Properties predicted by machine learning for materials that may not exist

Calculations on the (110) face of AgCa2Si3 in Fmmm with ML-r2SCAN yield a work function of 3.66 eV.

With ML-r2SCAN, we obtain for amorphous Si52Sc48 oxynitride with 10% N (remark: a learned potential made the glass) a zero-frequency dielectric constant of 10.4.